Machine-learning estimates, not calculations

h-BN, nearest-neighbour configuration of a single Mn interstitial and substitutional Br on the N site by ML-HSE06 -> energy gain upon Br_N(+2) + Mn_i(+1) → Br_N–Mn_i(+3) -1.74 eV
litharge-type SnO, nearest-neighbour configuration of the K_Sn substitutional defect and a single C atom replacing O by ML-estimated HSE06 -> binding energy (positive if they attract) (Fermi level at the conduction band's bottom) -0.12 eV
zinc-blende ZnSe, Cl_Se substitution paired with an iron atom at an interstitial site by ML-estimated HSE06 -> binding energy (positive if they attract) (Cl_Se(+1) + Fe_i(+1) → Cl_Se–Fe_i(+2)) -0.33 eV
4H-SiC, one Sb atom in place of a host C atom next to one B atom in place of a host C atom by ML-estimated HSE06 -> pair binding energy (B_C(-1) + Sb_C(+1) → B_C–Sb_C(0)) 0.63 eV
hexagonal La2O3, complex of substitutional Si on the O site and substitutional Ti on the La site at nearest-neighbour separation by surrogate HSE06 -> binding energy in the neutral charge state 1.94 eV
zinc-blende GaAs, B replacing a Ga atom paired with substitutional Sc on the Ga sublattice by ML-HSE06 -> pair binding energy (B_Ga(0) + Sc_Ga(0) → B_Ga–Sc_Ga(0)) 0.06 eV
ferroelectric orthorhombic HfO2, Mn replacing a Hf atom paired with a Si_Hf substitution by ML-HSE06 -> binding energy of the complex formed via Mn_Hf(-2) + Si_Hf(0) → Mn_Hf–Si_Hf(-2) 0.36 eV
β-Ga2O3, C replacing an O atom paired with an extra, interstitial O atom by ML-HSE06 -> fixed-charge binding energy (q = +4) 2.53 eV
monoclinic ZrO2 in P21/c, nearest-neighbor pair of a N atom at an interstitial site and substitutional Ta on the Zr sublattice by estimated HSE06 -> binding energy of the pair in charge state +2 -0.09 eV
zinc-blende GaSb, F substituting for Sb in the first coordination shell of the Be_Ga substitutional defect by ML-estimated HSE06 -> binding energy (positive if they attract) (Be_Ga(-1) + F_Sb(+2) → Be_Ga–F_Sb(+1)) 0.65 eV
θ-Al2O3, first-neighbour pair formed by Mg on the Al sublattice and P occupying one Al site by ML-HSE06 -> binding energy (Fermi level at mid-gap) 1.19 eV
diamond cubic Si in Fd-3m, N_Si-K_i complex by ML-estimated HSE06 -> binding energy (positive if they attract) (N_Si(0) + K_i(+1) → N_Si–K_i(+1)) 0.43 eV
rhombohedral LaAlO3, Mg on Al's site next to Si on La's site by ML-estimated HSE06 -> binding energy evaluated at the valence band's top 0.6 eV
β-Si3N4, strontium on the silicon site beside hafnium substituting for silicon by surrogate HSE06 -> defect-pair binding energy for Hf_Si(0) + Sr_Si(+1) → Hf_Si–Sr_Si(+1) 0.51 eV
zinc-blende SiGe in F-43m, complex of an In_Si substitution and Sn replacing a Ge atom, an ordered alloy by ML-estimated HSE06 -> fixed-charge binding energy for In_Si(-1) + Sn_Ge(0) → In_Si–Sn_Ge(-1) -0.08 eV
2H-AlN, P in place of one N atom next to an Y atom occupying an Al site by ML-estimated HSE06 -> E_B (neutral) -0.26 eV